Values estimated by a neural network for possibly hypothetical materials.

Task: estimate the ML-r2SCAN+rVV10 with HSE06 band edges result for Pm-3m LiTl(111) on F-43m GaP(111)B (remark: this method failed a lab check).
Answer: n-type SBH 1.37 eV

Q: What does ML-HSE06 + SOC give for the junction between GaSb and Mg0.125Zn0.875Te grown on InAs(001) (remark: this method failed a lab check)?
A: The conduction band offset ΔEc (positive if lower in the first layer) is 0.56 eV.